## Na(111) [Im-3m] on a LiGa(111) [Fd-3m] substrate
ML-r2SCAN+rVV10 results
remark: this method failed a lab check
separation work: 0.73 J/m2

## Fd-3m LaRu2(111) on R-3m CdCl2(0001)
ML-r2SCAN+rVV10 results
remark: this method failed a lab check
separation work: 0.83 J/m2

## Imma Zn2SnO4(001) [spinel (100)] on P-3m1 MgI2(0001)
ML-r2SCAN+rVV10 results
remark: this method failed a lab check
separation work: 0.33 J/m2

## Hf(0001) [P63/mmc] on an Y3TaO7(010) [C2221] substrate, coincidence cell 2
ML-r2SCAN+rVV10 results
remark: this method failed a lab check
separation work: 1.80 J/m2

## ScPdSb(100) [F-43m] on a Cr(111) [Im-3m] substrate
ML-r2SCAN+rVV10 results
remark: this method failed a lab check
separation work: 2.69 J/m2

## P6/mmm TaB2(10-12) on Pm-3m BaSnO3(100)
ML-r2SCAN+rVV10 results
remark: this method failed a lab check
separation work: 3.06 J/m2

## Ti3AlN(110) [Pm-3m] on an InP(110) [F-43m] substrate
ML-r2SCAN+rVV10 results
remark: this method failed a lab check
separation work: 3.24 J/m2

## ScAlO3(100) [Pnma] on a ZrSe3(001) [P21/m] substrate
ML-r2SCAN+rVV10 results
remark: this method failed a lab check
separation work: 0.39 J/m2

## Cu3Au(100) [Pm-3m] on a ZrSi2(010) [Cmcm] substrate
ML-r2SCAN+rVV10 results
remark: this method failed a lab check
separation work: 3.65 J/m2

## TbMg(110) [Pm-3m] on a PtGe(001) [Pnma] substrate, coincidence cell 2
ML-r2SCAN+rVV10 results
remark: this method failed a lab check
separation work: 3.02 J/m2

## P63/mmc Re(10-10) on P6/mmm SrAg5(10-10)
ML-r2SCAN+rVV10 results
remark: this method failed a lab check
separation work: 2.84 J/m2

## SiO2(001) [I-42d] on a TiAlN2(001) [P4/mmm] [rock salt (100)] substrate
ML-r2SCAN+rVV10 results
remark: this method failed a lab check
separation work: 2.54 J/m2

## CuSe2(101) [Pnnm] on an YB4(001) [P4/mbm] substrate
ML-r2SCAN+rVV10 results
remark: this method failed a lab check
separation work: 3.11 J/m2

## La2Pd2O5(110) [P42/m] on a CuGaSe2(101) [I-42d] substrate
ML-r2SCAN+rVV10 results
remark: this method failed a lab check
separation work: 1.09 J/m2

## V2AlC(0001) [P63/mmc] on an YbSi2(11-20) [P6/mmm] substrate, coincidence cell 3
ML-r2SCAN+rVV10 results
remark: this method failed a lab check
separation work: 3.76 J/m2

## MnPt(110) [P4/mmm] on a Sb2Se3(101) [Pnma] substrate
ML-r2SCAN+rVV10 results
remark: this method failed a lab check
separation work: 1.66 J/m2

## NiTiO3(0001) [R-3] on a ThOS(001) [P4/nmm] substrate
ML-r2SCAN+rVV10 results
remark: this method failed a lab check
separation work: 0.90 J/m2

## Hf3Al3C5(0001) [P63/mmc] on a Dy2O3(110) [Ia-3] substrate
ML-r2SCAN+rVV10 results
remark: this method failed a lab check
separation work: 1.77 J/m2

## Al(111) [Fm-3m] on a LaAsTe(001) [Pnma] substrate
ML-r2SCAN+rVV10 results
remark: this method failed a lab check
separation work: 0.93 J/m2

## Pd(100) [Fm-3m] on a GaP(110) [F-43m] substrate
ML-r2SCAN+rVV10 results
remark: this method failed a lab check
separation work: 3.04 J/m2

## F-43m ZnS(110) on Pm-3m CsBr(110)
ML-r2SCAN+rVV10 results
remark: this method failed a lab check
separation work: 0.32 J/m2

## CaAgAs(10-10) [P-62m] on a Cu2HgSiTe4(110) [I-42m] substrate
ML-r2SCAN+rVV10 results
remark: this method failed a lab check
separation work: 1.20 J/m2

## NaLuS2(10-14) [R-3m] on an AlAs(110) [F-43m] substrate
ML-r2SCAN+rVV10 results
remark: this method failed a lab check
separation work: 0.66 J/m2

## SiC(110) [F-43m] on an InGaSb2(100) [P-4m2] [zincblende (110)] substrate
ML-r2SCAN+rVV10 results
remark: this method failed a lab check
separation work: 1.63 J/m2